Machine-learning estimates, not calculations

monoclinic hafnium dioxide (space group P2_1/c, no. 14), pair made of a substitutional Be impurity at the Hf site and a substitutional Sc impurity at the Hf site (Be(Hf)–Sc(Hf)) by surrogate hybrid DFT (HSE06) (remark: shallow levels aren't counted) -> charge-state transition level (+/0) referenced to the VBM 0.64 eV
HfSiO4 (hafnium orthosilicate) (space group I4_1/amd, no. 141), pair made of a substitutional Al impurity at the Hf site and a substitutional Cd impurity at the Si site (Al(Hf)–Cd(Si)) by ML-predicted hybrid DFT (HSE06) (remark: shallow levels aren't counted) -> charge-state transition level (+/0) referenced to the VBM 0.5 eV